Neural-network predictions for materials that may not exist (not simulated directly):

When W15H24Cl2MnP24O8 [R3] is calculated with ML-r2SCAN+rVV10, the electron DOS effective mass is 3.7 m_e.

When Pt2ZnSn [P4/mmm] is calculated with ML-DFT-r2SCAN, the vibrational Helmholtz free energy at 100 K is 13.2 meV atom⁻¹.

We ran ML-DFT-r2SCAN on Mg2Sc3Ir [R-3m] and found that its Young modulus is 85 GPa.

When Na4Zr3Ga2FeRh2 [Cmcm] is calculated with ML-DFT-r2SCAN, the fraction of incident sunlight absorbed by an opaque specimen is 47.0 %.

We ran ML-DFT-r2SCAN on NiAuIn2 [P-3m1] and found that its small-sphere absorption in water over the 400–700 nm range is 16.0 μm²/μm³.

We ran ML-DFT-r2SCAN on BaSr3Al2Ga8Rh6 [Pm] and found that its fraction of incident sunlight absorbed by an opaque specimen is 40.5 %.

We ran ML-r2SCAN+rVV10 on La2SiF6 [Fmmm] and found that its stiffness coefficient c12 is 41 GPa.

We ran ML-r2SCAN+rVV10 on AuAs3Te4 [I4/mmm] and found that its interband contribution to ε2 at 5 eV is 1.54.